Within ML-r²SCAN, the (10-17) surface plane of SrAl2S4 (space group R-3m, #166) is found to have a surface energy σ of 0.3 J m-2.